Estimates, from a fitted model

Columns: ML-estimated elastic constant C12 [GPa]; ML-estimated shear modulus G [GPa]; ML-estimated bulk modulus [GPa]; ML-estimated volume per atom [Å³ per atom]
CrMoSi: 144 124 218 13.21
Fe0.14Ni0.86: 154 84 186 11.04
S$_{4}$Tl: 10.1 8.2 15.8 25.8
NiO$_{6}$SiTe: 147 85 159 10.33
Mn$_{5}$O$_{3}$: 81 62 114 11.57
Ti0.17Mo0.83: 157 100 231 15.61
CdF$_{3}$Na (Pm-3m, no. 221): 37.4 22.7 58 14.16
Ti$_{0.9}$Cr$_{0.1}$: 81 39.5 107 16.95
B$_{2}$MnO$_{4}$ (Fd-3m, no. 227): 144 88 197 8.93
Ni$_{0.98}$Ca$_{0.02}$O$_{2}$H$_{2}$: 66 39.4 57 7.77
Hg$_{2}$MnO$_{9}$Si$_{3}$: 90 38.5 108 12.83
Ir$_{5}$Zn$_{3}$: 180 99 244 14.10
K3Li2Ca2Zn2F13: 36.7 29.1 56 13.29
Cu0.96Au0.04: 123 49.0 145 11.99
Ca$_{5}$F$_{21}$K$_{3}$Sn$_{2}$: 33.7 22.2 51 14.75
RbWCl7: 8.6 6.7 12.8 27.6
Al$_{3}$NiZr$_{10}$: 73 46.1 99 20.8
Mg$_{2}$Si$_{0.9}$Ge$_{0.1}$: 22.8 47.6 55 21.4
TiC$_{0.9009}$S$_{0.0091}$: 111 192 241 10.68
F$_{7}$Fe$_{2}$NRb$_{2}$Sr$_{2}$: 40.5 28.1 59 16.42
Ni$_{2.9792}$Pd$_{0.0608}$Al$_{0.88}$Fe$_{0.08}$ (Pm-3m, no. 221): 147 81 182 11.42
Fe$_{0.6}$Ni$_{3.4}$: 154 84 185 11.06
ZrAl8Fe4: 42.1 85 133 14.35
Br$_{4}$PdTl$_{2}$: 7.2 6.3 13.5 34.2